Estimated by a model fitted to DFT

ML-estimated HSE06 run on wurtzite GaN, one Ta atom in place of a host Ga atom with the Zr_Ga substitutional defect as its nearest neighbour finished: neutral complex dissociation energy = 0.4 eV
surrogate HSE06 run on rhombohedral LaAlO3, nearest-neighbour pair of one Lu atom in place of a host Al atom and the Br-on-O substitution finished: binding energy (positive if they attract) (Fermi level at the conduction band's bottom) = 0.23 eV
ML-predicted HSE06 run on rutile SnO2, Al_Sn substitution next to substitutional magnesium on the tin sublattice finished: energy lowering upon pairing, Al_Sn(-1) + Mg_Sn(-2) → Al_Sn–Mg_Sn(-3) = -0.74 eV
ML-HSE06 run on Hf0.5Zr0.5O2 in hafnia's polar orthorhombic form, with Hf and Zr in alternate (001) planes, Si at a site normally held by Zr next to N at a site normally held by O finished: binding energy at E_F = the host's own trapped hole's level = 2.78 eV
ML-HSE06 run on germanium, substitutional Ga on the Ge sublattice diffusing with a Ge vacancy [0] finished: migration enthalpy = 0.93 eV
ML-HSE06 run on monoclinic hafnium oxide in No. 14, complex formed by Ni at an interstitial site and vanadium at an interstitial site finished: complex binding energy (> 0 is attractive) for (Niᵢ–vanadiumᵢ)⁻³ from Niᵢ⁻² + vanadiumᵢ⁻¹ = 0.51 eV
estimated r2SCAN run on SnO, diffusing Br interstitials with charge -1, tetragonal finished: migration barrier = 0.49 eV
surrogate r2SCAN run on Si in Fd-3m, interstitial Ga carrying total charge 0, diamond-cubic finished: migration barrier = 1.08 eV
ML-HSE06 run on β-Ga2O3, substitutional C on the Ga site and Mg at a site normally held by Ga on neighbouring sites finished: Fermi-level-dependent binding energy at mid-gap = 0.7 eV
surrogate HSE06 run on fluorite CaF2, first-neighbour pair formed by Ga occupying one Ca site and a single As atom replacing F (remark: shallow levels aren't counted) finished: thermodynamic +1/0 level above the valence band = 4.28 eV
ML-estimated HSE06 run on rutile TiO2 in P42/mnm, C on Ti's site next to a vacancy of O finished: binding energy associated with C_Ti(+1) + v_O(+2) → C_Ti–v_O(+3) = 0.83 eV
estimated HSE06 run on bixbyite In2O3 in Ia-3, Ca substituting for In paired with a Cr_i interstitial (remark: shallow levels aren't counted) finished: ε(+2/+1) − E_V = 1.81 eV
estimated r2SCAN run on AlAs, P_As–V_As complex [+3], zinc-blende finished: energy barrier for diffusion (excluding formation) = 2.11 eV
ML-r2SCAN run on BN, mobile interstitial Cr in the +1 charge state, zinc-blende finished: migration barrier = 1.81 eV
ML-r2SCAN run on cuprite Cu2O, Sb(i)(+3) finished: migration enthalpy = 0.95 eV
ML-estimated HSE06 run on alpha-quartz SiO2, As on O's site next to interstitial H (remark: shallow levels aren't counted) finished: transition level above valence band (+1/0) = 2 eV